{"formula": "Sc4BSi2(101) surface", "sg": "P4", "xc": "an ML model of the study of adsorption in HSE06 (starting from r2SCAN's structures)", "adsorption energy of F by HSE06 [eV]": -3.05}
{"formula": "Ti2Au3", "sg": "P4/nmm", "xc": "ML-r²SCAN", "plasma frequency [eV]": 2.73}